Calculated results with some random noise added

Within approximate HSE06, the first-neighbour pair formed by N on the O sublattice and substitutional Si on the Hf site in monoclinic HfO2 (remark: N_O–Si_Hf(+4) has rearranged away from the named sites) is found to have a binding energy of the complex formed via N_O(+4) + Si_Hf(0) → N_O–Si_Hf(+4) of 2.02 eV.